Calculated results with some random noise added

Q: What does approximate hybrid DFT (HSE06) give for Ga on Ti's site next to interstitial H in rutile TiO2 in P42/mnm (remark: sensitive to the host's soft mode)?
A: The trap level Et − Ev (0/−) is 3.77 eV.

Task: estimate the approximate hybrid DFT (HSE06) result for a Ti–Hf defect pair (TiAl–HfAl) in wurtzite AlN in P6_3mc, hexagonal.
Answer: trap level Et − Ev (+/0) 4.64 eV

Q: What does approximate hybrid DFT (HSE06) give for Al on Hf's site next to W on Hf's site in HfZrO4 in Pc (an ordered alloy) (remark: some electrons of Al_Hf–W_Hf(-4) may be the host's own; Al_Hf–W_Hf(-4) may not be converged; some electrons of Al_Hf–W_Hf(-5) may be the host's own; Al_Hf–W_Hf(-5) may not be converged)?
A: The trap level Et − Ev (4−/5−) is 5.62 eV.

Q: What does approximate hybrid DFT (HSE06) give for a Ti–F defect pair (TiZr–FO) in baddeleyite (ZrO2)?
A: The trap level Et − Ev (+/0) is 2.81 eV.

Task: estimate the approximate hybrid DFT (HSE06) result for a vacancy–Al defect pair (VMg–AlMg) in rock-salt MgO.
Answer: trap level Et − Ev (2+/+) -0.11 eV

Task: estimate the approximate hybrid DFT (HSE06) result for a Mg–Al defect pair (MgSi–AlSi) in 4H-SiC (remark: at or just beyond a band edge in HSE06).
Answer: trap level Et − Ev (+/0) 0.04 eV

Task: estimate the approximate hybrid DFT (HSE06) result for a vacancy–C defect pair (VAs–CAs) in zinc-blende GaAs in F-43m, cubic.
Answer: trap level Et − Ev (0/2−) 1.6 eV

Q: What does approximate hybrid DFT (HSE06) give for an oxygen–aluminum divacancy (VO–VAl) in theta-Al2O3 in C2/m, monoclinic?
A: The trap level Et − Ev (−/2−) is 5.43 eV.

Q: What does approximate hybrid DFT (HSE06) give for a F–vacancy defect pair (F_{i}–v_{Si}) in c-Si?
A: The trap level Et − Ev (0/−) is 0.83 eV.

Task: estimate the approximate hybrid DFT (HSE06) result for a N–B defect pair (NO–BSi) in hafnon (HfSiO4) (remark: B_Si–N_O(+4) has rearranged away from the named sites).
Answer: trap level Et − Ev (4+/3+) 0.83 eV

Task: estimate the approximate hybrid DFT (HSE06) result for a Sn–S defect pair (SnHf–SO) in monoclinic HfO2 (remark: a level of S_O–Sn_Hf may be missing).
Answer: trap level Et − Ev (4+/2+) 0.91 eV

Task: estimate the approximate hybrid DFT (HSE06) result for a Ta–C defect pair (TaMo–CS) in 2H-MoS2 in P6_3/mmc, hexagonal.
Answer: trap level Et − Ev (−/2−) 1.3 eV

Q: What does approximate hybrid DFT (HSE06) give for a Ti–Mg defect pair (TiSi–MgSi) in β-Si3N4 (remark: the host may rearrange around Mg_Si–Ti_Si(+1))?
A: The trap level Et − Ev (+/0) is -0.26 eV.

Q: What does approximate hybrid DFT (HSE06) give for As on Te's site next to P on Te's site in zinc-blende CdTe in F-43m (remark: a lower state of As_Te–P_Te(+1) may be missing)?
A: The trap level Et − Ev (2+/+) is -0.05 eV.

Q: What does approximate hybrid DFT (HSE06) give for a Zr–N defect pair (ZrSc–NO) in cubic Sc2O3 in Ia-3, cubic?
A: The trap level Et − Ev (3+/2+) is 1.82 eV.

Q: What does approximate hybrid DFT (HSE06) give for P on In's site next to Si on In's site in zinc-blende InP in F-43m?
A: The trap level Et − Ev (2+/+) is 0.76 eV.

Task: estimate the approximate hybrid DFT (HSE06) result for a Zn–Zn defect pair (ZnSn–ZnSn) in rutile SnO2 (remark: the host may rearrange around Zn_Sn–Zn_Sn(0); the host may rearrange around Zn_Sn–Zn_Sn(-1)).
Answer: trap level Et − Ev (0/−) 1.32 eV

Q: What does approximate hybrid DFT (HSE06) give for an Y–Hf defect pair (YGe–HfGe) in hexagonal GeO2 (remark: Hf_Ge–Y_Ge(0) is lower with its parts further apart; the host may rearrange around Hf_Ge–Y_Ge(+1); a lower state of Hf_Ge–Y_Ge(+1) may be missing)?
A: The trap level Et − Ev (+/0) is 1.31 eV.